Surrogate-model predictions for possibly hypothetical materials.

We ran ML-r²SCAN with hybrid band edges on amorphous Ho0.7Ti0.3O1.2N0.3 on 4H-SiC (remark: a learned potential made the glass; this method failed a lab check; 4f levels left out) and found that its CBO (Ho0.7Ti0.3O1.2N0.3 relative to 4H-SiC) is -0.20 eV.
When the amorphous Pb0.8Ba0.2O1.8/GaN insulator-semiconductor interface is calculated with ML-r²SCAN with hybrid band edges (remark: a learned potential made the glass; this method failed a lab check), the CBO (Pb0.8Ba0.2O1.8 relative to GaN) is 0.11 eV.